Within ML-r²SCAN+rVV10, amorphous Pd96Sr4 oxynitride with 30% N (remark: a learned potential made the glass) is found to have a density of 5.97 g/cm³.

Within ML-DFT (r2SCAN), ZnNi9La2 in Cmmm, no. 65 is found to have a predicted band gap of 0.00 eV.

The (10-17) face of Zr4GeN2 in R-3m, no. 166 was studied in ML-DFT (r2SCAN), where its work function equals 3.56 eV.

Within ML-hybrid DFT (HSE06), the (111) face of PtO2 in P4_2/mnm, no. 136 (from the bulk band edges) is found to have an ionization potential of 7.50 eV.

Within ML-DFT (r2SCAN), the (100) face of ZrCuSiY in P4/nmm, no. 129 is found to have a surface energy of 1.59 J/m².

Within ML-HSE06+SOC, the GaSb0.1875As0.8125/Al0.9375In0.0625As heterojunction, (110) orientation, at the in-plane lattice constant of MgS0.9375Te0.0625 (remark: this method failed a lab check) is found to have a hole barrier from the first layer into the second of 0.79 eV.

Within ML-r²SCAN+rVV10, MgGe2Se5 in P2_1, no. 4 is found to have a bulk modulus of 23.5 GPa.

Sn6Ca10F in I-42m, no. 121 was studied in ML-DFT (r2SCAN), where its predicted band gap equals 0.00 eV.